| formula | symmetry | case | method | formation energy E<sub>f</sub> [eV] |
|---|---|---|---|---|
| monoclinic Lu<sub>2</sub>O<sub>7</sub>Sc<sub>3</sub> | C2/m, monoclinic | neutral O-site vacancy (V<sub>O</sub>), O-rich | ML-DFT (r2SCAN) | 6.82 |
| hexagonal N<sub>2</sub>Ta<sub>3</sub>Zn<sub>2</sub> | P6<sub>3</sub>/mmc, hexagonal | neutral N-site vacancy (V<sub>N</sub>), N-rich | ML-DFT (r2SCAN) | 2.69 |
| Zr5HgSb3 | P63/mcm | neutral Sb vacancy, Sb-rich | ML-DFT (r2SCAN) | 3.69 |
| triclinic CsS<sub>3</sub> | P-1, triclinic | neutral S-site vacancy (V<sub>S</sub>), S-rich | ML-HSE06+D3 | 0.39 |
| orthorhombic MgO<sub>6</sub>Ta<sub>2</sub> | Pbcn, orthorhombic | neutral Ta-site vacancy (V<sub>Ta</sub>), Ta-rich | ML-DFT (r2SCAN) | 15.80 |
| AgSnIn2S4 | I-4 | neutral Sn vacancy, Sn-rich | ML-DFT (r2SCAN) | -0.02 |
| InTiN2 | R-3m | neutral N vacancy, N-rich | ML-DFT (r2SCAN) | 0.83 |
| orthorhombic Co<sub>15</sub>Ir<sub>4</sub>Pt<sub>8</sub> | Amm2, orthorhombic | neutral Ir-site vacancy (V<sub>Ir</sub>), Ir-rich | ML-DFT (r2SCAN) | 1.19 |
| cubic BeSe<sub>8</sub>Zn<sub>7</sub> | F-43m, cubic | neutral Se-site vacancy (V<sub>Se</sub>), Se-rich | ML-DFT (r2SCAN) | 3.74 |
| Mg4Hf2C | P-3m1 | neutral Hf vacancy, Hf-rich | ML-DFT (r2SCAN) | 3.76 |
| Zr2ScVC2N2 | Cmmm | neutral N vacancy, N-rich | ML-DFT (r2SCAN) | 3.05 |
| monoclinic CaNiO<sub>6</sub>Y<sub>2</sub> | P2<sub>1</sub>/c, monoclinic | neutral O-site vacancy (V<sub>O</sub>), O-rich | ML-DFT (r2SCAN) | 2.67 |